Surrogate-model predictions

Formula	Method	Remark	Work of separation [J/m²]
Cu₁₅Si₄(100) deposited on NbAs(001)	ML-r2SCAN+rVV10	-	3.86
AlSb(110) deposited on KNO₃(112̄0)	ML-r2SCAN+rVV10	-	0.9
MoB(001) deposited on Ni₃Se₂(101̄1)	ML-r2SCAN+rVV10	-	1.79
Pb(110) deposited on FeRh(110)	ML-r2SCAN+rVV10	-	1.97
Pm-3m HoTl(110) on Pm-3m LaSn3(110)	ML-r2SCAN+rVV10	-	1.8
tetragonal BaTiO₃(100) deposited on BaCu₂O₂(001)	ML-r2SCAN+rVV10	-	2.57
Pm-3m TaIr3(100) on Pnma SrNbO3(010)	ML-r2SCAN+rVV10	-	4.04
Cs₂ZrCl₆(100) deposited on rhombohedral LaAlO₃(011̄2)	ML-r2SCAN+rVV10	-	0.63
TaRu(111) deposited on tetragonal BaTiO₃(210)	ML-r2SCAN+rVV10	this method failed a lab check: work of separation	2.49
ScSb(100) deposited on CoB(110)	ML-r2SCAN+rVV10	-	2.26
Mo(100) deposited on Sb₂Te₃(0001)	ML-r2SCAN+rVV10	this method failed a lab check: work of separation	2.67
Pm-3m SmRh(110) on Fd-3m LuIr2(110)	ML-r2SCAN+rVV10	-	3.63
P4/mmm MnAl(001) on Pnma PtSi(011)	ML-r2SCAN+rVV10	-	3.03
R-3c LaCuO3(01-12) on Pm-3m CsPbBr3(100)	ML-r2SCAN+rVV10	this method failed a lab check: work of separation	0.81
W₂C(010) deposited on PdCu₃(110)	ML-r2SCAN+rVV10	-	3.78
Fd-3m YRh2(111) on Fm-3m Ac(111)	ML-r2SCAN+rVV10	-	2.69